Compound; Functional; Remark; Result
tetragonal Ba4As2O(101) on cubic MgO(100); ML-r2SCAN+rVV10 with HSE06 band edges; -; VBM of Ba4As2O relative to MgO 3.1 eV
orthorhombic SrHfO3(001) on cubic Si(110), lattice match 2; ML-r2SCAN+rVV10 with HSE06 band edges; -; VBM of SrHfO3 relative to Si -4.1 eV
P42/mnm SnO2(100) on P-4m2 Si3Ge(112) [diamond structure (110)]; ML-r2SCAN+rVV10 with HSE06 band edges; -; VBM of SnO2 relative to Si3Ge -3.2 eV
rhombohedral RbSmO2(0001) on cubic Ar(111); ML-r2SCAN+rVV10 with HSE06 band edges; 4f levels left out; VBM of RbSmO2 relative to Ar 7.0 eV
rhombohedral CuAlO2(01-12) on cubic GeTe(100); ML-r2SCAN+rVV10 with HSE06 band edges; -; VBM of CuAlO2 relative to GeTe -1.5 eV
P42/mnm TiO2(101) on P-62m CaAgAs(10-10); ML-r2SCAN+rVV10 with HSE06 band edges; -; VBM of TiO2 relative to CaAgAs -3.2 eV
tetragonal HfSiO4(110) on tetragonal LaOF(001), lattice match 2; ML-r2SCAN+rVV10 with HSE06 band edges; -; VBM of HfSiO4 relative to LaOF -1.2 eV
trigonal Tm2O2S(0001) on triclinic In4Sn3O12(01-1); ML-r2SCAN+rVV10 with HSE06 band edges; 4f levels left out; VBM of Tm2O2S relative to In4Sn3O12 1.7 eV
tetragonal FeF2(001) on tetragonal CuBS2(110); ML-r2SCAN+rVV10 with HSE06 band edges; -; VBM of FeF2 relative to CuBS2 0.0 eV
trigonal CuScS2(11-20) on tetragonal Ba2SnO4(001); ML-r2SCAN+rVV10 with HSE06 band edges; -; VBM of CuScS2 relative to Ba2SnO4 2.5 eV
cubic Cu3TaS4(100) on orthorhombic Rh2O3(100); ML-r2SCAN+rVV10 with HSE06 band edges; -; VBM of Cu3TaS4 relative to Rh2O3 -0.5 eV
cubic Rb2Se(111) on orthorhombic RuAl2(101); ML-r2SCAN+rVV10 with HSE06 band edges; -; VBM of Rb2Se relative to RuAl2 -2.0 eV